Every entry in this file is a machine-learned estimate of what the listed functional would return, not a calculated or measured result. Some random noise has been added.

Checked the estimated HSE06 binding energy (positive if they attract) (between neutral defects) for a Nb interstitial complexed with a Ta interstitial in zinc-blende ZnSe (F4̄3m, No. 216) and got about 2.81 eV.
Here the association energy (positive = bound) for neutral defects for a complex of an interstitial carbon atom and silver replacing cerium in ceria (CeO2) (Fm-3m) is given by estimated HSE06 as about 3.1 eV.
Entry for a Sb–O defect pair (Sb_O–O_i) in cubic O3Sc2 (Ia-3): estimated HSE06 binding energy E_b (neutral defects, > 0 is attractive) = 3.3 eV.
At the estimated HSE06 level, the association energy (energy released on pairing) for neutral pair from neutral constituents for the complex formed by a substitutional Zn impurity at the B site and a substitutional Sn impurity at the B site in h-BN (P63/mmc) is about 4.3 eV.
The table lists the estimated HSE06 binding energy (positive if they attract) (between neutral defects) for a pair made of a Si vacancy defect and Au at the Si position in 4H-silicon carbide as about 0.8 eV.
Question: For F on S's site next to Y on Zn's site in zinc-blende ZnS (F-43m), what is the binding energy (positive if they attract) (between neutral defects) in estimated HSE06? Answer: about 0.5 eV.
For the E_bind (neutral defects, > 0 is attractive) of the iron–niobium complex (FeB–NbB) in cubic boron arsenide, estimated HSE06 yields 1.4 eV.
In the case of P on F's site next to interstitial Cl in CaF2 (Fm-3m), the binding energy of the complex (neutral defects, > 0 is attractive) from estimated HSE06 is about 3.39 eV.
Evaluating the binding energy of the complex for neutral pair from neutral constituents (> 0 is attractive) for an oxygen-for-phosphorus substitution neighboring an indium monovacancy (O_P–V_In) in zinc-blende indium(III) phosphide (F4̄3m, No. 216) with estimated HSE06 gives 2.2 eV.
With the estimated HSE06 functional, the association energy (energy released on pairing, with all species neutral) for one P atom in place of a host S atom immediately neighbouring substitutional P on the Mo site in single-layer MoS$_{2}$ works out to 1.2 eV.
For the E$_{bind}$ (neutral defects, > 0 is attractive) for a Cl–Nb defect pair (Cl$_{\mathrm{O}}$–Nb$_{\mathrm{i}}$) in tetragonal SrTiO$_{3}$, the estimated HSE06 value is 0.0 eV.
In the estimated HSE06 description of a calcium substitutional on silicon neighboring a lanthanum substitutional on silicon in 3C-SiC (F-43m), the Eb (neutral defects, positive means attraction) is -0.10 eV.
[estimated HSE06] The binding energy E_b (energy released on pairing) for neutral pair from neutral constituents for a defect pair of palladium at an interstitial site and silver at an interstitial site (Pd_i–Ag_i) in antiferrodistortive strontium titanium trioxide is 0.11 eV.
In this work, the association energy (neutral pair from neutral constituents, > 0 is attractive) for the Fe–Ge complex (Fe_i–Ge_Zn) in ZnSe at the estimated HSE06 level is about 1.14 eV.
For the pair dissociation energy (energy needed to split the neutral pair into isolated neutral defects) for single-layer WSe$_{2}$ containing one As atom in place of a host Se atom and Co on the W sublattice as nearest neighbours, the estimated HSE06 value is about 1.0 eV.
The estimated HSE06 data give the E_bind (isolated defects minus complex) for neutral defects for a defect pair of the Cu interstitial and the Cr interstitial (Cu_{i}–Cr_{i}) in 3C-GaP as about 0.4 eV.
